1. a-Bi0.54Ga0.21Ta0.15Pb0.1O1.6: ML-r2SCAN with HSE06's shift (remark: a learned potential made the glass; this method failed a lab check) estimated Tauc gap 3.46 eV
2. Mg2OTe in #59, (001) slab, from the bulk band edges: ML-DFT-HSE06 ionization potential 5.37 eV
3. PtSi3P2 in #1: ML-DFT-r2SCAN mean electron mass 0.268 electron masses
4. BiTlP2S6 in #4, (100) slab: ML-r2SCAN+rVV10 ionization potential 6.15 eV
5. C13H18N2OS in Cc: ML-r2SCAN+rVV10 mean electron mass 5.9 electron masses
6. NbP4 in #124: ML-r2SCAN+rVV10 energy of formation -0.42 eV per atom
7. double-layer SbNBr: ML-r2SCAN+rVV10 (remark: this method failed a lab check) work of separation 0.258 J/m²
8. amorphous Sb88Al12 oxide: ML-DFT-r2SCAN (remark: a learned potential made the glass) estimated gap with tail states 2.42 eV
9. Y(0001) coating on SnO(001) (litharge structure): ML-r2SCAN+rVV10 with HSE06 band edges electron barrier -0.31 eV
10. Fe0.74P0.22Si0.04 metallic glass: ML-DFT-r2SCAN (remark: a learned potential made the glass) density 6.97 g/cm³
11. C4H6CdO2S4 in #15, (110) slab, from the bulk band edges: ML-r2SCAN+rVV10 ionization potential 5.83 eV
12. F-43m LuNiSb(110) covered by I4/m Nb5Se4(100): ML-r2SCAN+rVV10 (remark: this method failed a lab check) work of separation 1.07 J/m²
13. PbAl in Immm: ML-r2SCAN+rVV10 shear modulus 17.6 GPa
14. β-Al0.75In0.5Ga0.75O3–β-AlInxGa1−xO3 (x = 0.5) heterointerface, pseudomorphic on β-Ga2O3(010): an ML model of a dielectric-dependent hybrid with spin–orbit coupling (remark: this method failed a lab check) electron barrier from the first layer into the second 0.08 eV
15. W0.49Mo0.2Co0.16Al0.15 metallic glass: ML-DFT-r2SCAN (remark: a learned potential made the glass) density 13.67 g/cm³
16. CuZr6Sb2 in #140: ML-DFT-r2SCAN shear modulus 61 GPa